Surrogate-model predictions

| Crystal | Theory | Remark | Result |
|---|---|---|---|
| rhombohedral Ti$_{5}$Al$_{2}$C$_{3}$(0001) with a tetragonal Ta$_{4}$N$_{5}$(100) overlayer | ML-estimated r2SCAN+rVV10 | - | ideal work of separation (W$_{sep}$) 4.26 J m⁻² |
| hexagonal GaS(0001) with a L12 HfIr$_{3}$(111) overlayer | ML-estimated r2SCAN+rVV10 | this method failed a lab check: work of separation | ideal work of separation (W$_{sep}$) 1.21 J m⁻² |
| hexagonal Re(0001) with a tetragonal TiAl(101) overlayer | ML-estimated r2SCAN+rVV10 | - | ideal work of separation (W$_{sep}$) 5.26 J m⁻² |
| tetragonal TlInTe$_{2}$(110) with a rutile IrO$_{2}$(101) overlayer | ML-estimated r2SCAN+rVV10 | this method failed a lab check: work of separation | ideal work of separation (W$_{sep}$) 1.26 J m⁻² |
| orthorhombic Pd$_{3}$Te$_{2}$(110) with a trigonal NiTe$_{2}$(0001) overlayer | ML-estimated r2SCAN+rVV10 | - | ideal work of separation (W$_{sep}$) 1.04 J m⁻² |
| fcc Al(110) with a cubic ZrRh$_{3}$(111) overlayer | ML-estimated r2SCAN+rVV10 | - | ideal work of separation (W$_{sep}$) 3.89 J m⁻² |
| cubic YZn(110) with a hexagonal Tb(0001) overlayer | ML-estimated r2SCAN+rVV10 | - | ideal work of separation (W$_{sep}$) 2.28 J m⁻² |
| rock salt-structured KBr(001)/Y(0001) interface | ML-estimated r2SCAN+rVV10 | this method failed a lab check: a work of adhesion's change between two substrates | separation work 0.44 J m⁻² |
| L12 NbRh$_{3}$(100) with a hexagonal Cd(10-10) overlayer | ML-estimated r2SCAN+rVV10 | - | ideal work of separation (W$_{sep}$) 3.28 J m⁻² |
| P-3m1 Ti2O(01-11) on F-43m AlP(110) | ML-estimated r2SCAN+rVV10 | this method failed a lab check: work of separation | ideal work of separation (W$_{sep}$) 1.93 J m⁻² |
| rhombohedral RbNdS$_{2}$(10-14) with a hexagonal Ru(0001) overlayer | ML-estimated r2SCAN+rVV10 | this method failed a lab check: work of separation | ideal work of separation (W$_{sep}$) 1.35 J m⁻² |
| RuAl(110) on B2O3(01−11) (trigonal boria structure) | ML-estimated r2SCAN+rVV10 | this method failed a lab check: a work of adhesion's change between two substrates | separation work 0.61 J m⁻² |
| rhombohedral KTbS$_{2}$(10-11) with a WC-type ZrTe(10-10) overlayer | ML-estimated r2SCAN+rVV10 | this method failed a lab check: work of separation | ideal work of separation (W$_{sep}$) 0.22 J m⁻² |
| tetragonal Ba$_{2}$HfS$_{4}$(110) with a fcc Cu(110) overlayer | ML-estimated r2SCAN+rVV10 | this method failed a lab check: work of separation | ideal work of separation (W$_{sep}$) 1.27 J m⁻² |
| hexagonal Nb$_{2}$GaC(0001) with an orthorhombic PdSi(111) overlayer | ML-estimated r2SCAN+rVV10 | - | ideal work of separation (W$_{sep}$) 4.23 J m⁻² |
| hexagonal WN(0001) with a tetragonal TiSb$_{2}$(112) overlayer | ML-estimated r2SCAN+rVV10 | - | ideal work of separation (W$_{sep}$) 3.67 J m⁻² |